The numbers that follow are not calculations or measurements: all are machine-learned estimates of what the specified method would give. Some random noise has been added.

Surrogate HSE06 | a pair of adjacent defects in zinc-blende AlAs comprising C occupying one As site and Co occupying one Al site | binding energy (energy released when two neutral defects form a neutral pair) | -0.2 eV
With exchange and correlation described by surrogate r2SCAN, the impurity-modified work of separation for Ir(111) on Al-ended 312 MAX-type Ti3AlC2(0001) with 7.0 B atoms per square nanometre between them (remark: not checked against measurements) is 3.94 J/m2.
The predicted dopant segregation energy (best interface site relative to the semiconductor interior, negative if the interface is preferred) for one Mg atom in place of a host Si atom located at the Si(110)/V3Pd (relaxed from COD 1523039) boundary (remark: an idealized interface), using surrogate r2SCAN, is -3.1 eV.
Estimated sequential binding energy (energy with which the preformed neutral cluster holds one further neutral interstitial) for a single Au interstitial trapped by a vacant site bordered by four Bi in substitutional positions in germanium (surrogate HSE06): 1.3 eV.
For the segregation energy (negative when the best interface site is more stable than a site inside the semiconductor) for substitutional S on the Si site placed at the TaGe2-on-Si(001) interface (remark: an idealized interface), the surrogate r2SCAN value is -1.4 eV.
The binding energy (neutral pair relative to its separate neutral parts, positive if bound) for the nearest-neighbour configuration of a single Sc atom replacing In and a single Re atom replacing In in zinc-blende InP, according to surrogate HSE06, is 0.37 eV.
If you need the defect binding energy (pair and separate parts all uncharged, positive means bound) for Pd occupying one Al site with interstitial Ag as its nearest neighbour in zinc-blende AlAs, surrogate HSE06 gives 0.8 eV.
Property: pair stabilization energy (energy saved by combining two neutral defects into a neutral complex); system: substitutional Cr on the Zn site paired with substitutional Cl on the O site at nearest-neighbour distance in wurtzite ZnO; surrogate HSE06 value: about 0.35 eV.
[surrogate r2SCAN] The segregation energy (minimum dopant energy over interface sites minus its energy within the semiconductor) for the vanadium interstitial at the Ge(110) face beneath a layer of CaGe (CrB type) (remark: an idealized interface) is -1.1 eV.
